- Y2TbAu2As4 [Cm], neutral point defect V(Tb), Tb-rich: ML-r2SCAN meta-GGA formation energy 6.2 eV